Machine-learning estimates, not calculations

At the ML-r2SCAN level, Sn substituting C and migrating via a C vacancy in charge state 0 in SiC (4H) shows a diffusion barrier of 5.67 eV.